Surrogate-model predictions

Task: estimate the ML-r2SCAN+rVV10 result for the rhombohedral RbLuO2(10-14)/rhombohedral YOF(0001) interface.
Answer: work of separation 0.54 J/m2

Task: estimate the ML-r2SCAN+rVV10 result for the bcc V(100)/tetragonal Hf2Ge(101) interface.
Answer: work of separation 3.64 J/m2

Task: estimate the ML-r2SCAN+rVV10 result for NiAl(110) on Li-ended LiAlO2(101) (γ-LiAlO2 structure) (remark: this method failed a lab check: a work of adhesion's change between two substrates).
Answer: work of separation 0.88 J/m2

Q: What does ML-r2SCAN+rVV10 give for the orthorhombic InVO4(010)/hexagonal MoS2(0001) interface?
A: The work of separation is 0.28 J/m2.

Task: estimate the ML-r2SCAN+rVV10 result for the body-centered tetragonal In(101)/orthorhombic VB(001) interface.
Answer: work of separation 2.45 J/m2

Task: estimate the ML-r2SCAN+rVV10 result for Pnnm CuSe2(010) on Pm-3m FeNi3(100).
Answer: work of separation 2.42 J/m2

Q: What does ML-r2SCAN+rVV10 give for P63/mmc NiAs(10-10) on Pm-3m RbCaF3(110) (remark: this method failed a lab check: work of separation)?
A: The work of separation is 0.37 J/m2.

Task: estimate the ML-r2SCAN+rVV10 result for the hexagonal TiSe(10-10)/rhombohedral SrZrN2(10-14) interface (remark: this method failed a lab check: work of separation).
Answer: work of separation 1.61 J/m2